Estimates for ideal, clean interfaces

Within ML-predicted r2SCAN+rVV10, the hexagonal MoS2(0001)/orthorhombic PtF4(100) interface is found to have a separation work of 0.5 J/m².